Output of a DFT surrogate

[ML-r2SCAN meta-GGA] Zr8Ti8Ga4BiTe in C2/m: estimated band gap with spin-orbit coupling = 0.00 eV
[ML-r2SCAN+rVV10 and r2SCAN] CuBe₂BS₄ in I4̄2m: total infrared intensity = 3653 km/mol
[ML-r2SCAN+U] TlCeMo₂O₈ in P3̄m1: distance to the next conduction band of its spin = 0.05 eV
[ML-r2SCAN meta-GGA] Ba₃Mg₇Ag₄ in Cmcm: interband ε2 (0.75 eV) = 62
[ML-HSE06 hybrid DFT] Rb₃AgO₃ in P1̄: magnetic moment = 0.000 μB/atom
[ML-r2SCAN+rVV10] Y3Bi2Te in Immm: absorption of a small sphere in water (400 to 700 nm) = 11.0 μm²/μm³
[ML-r2SCAN meta-GGA] RuCu3 in P2/c: cohesive energy = 4.38 eV/atom
[ML-r2SCAN meta-GGA] Sr₅Pt₆Ga in Immm: reflectance (dip in reflectance) = 44.6 %